Surrogate-model predictions

film of cubic ErMg(111) on cubic niobium(100) | surrogate r²SCAN+rVV10 | ideal work of separation: 2.9 J/m²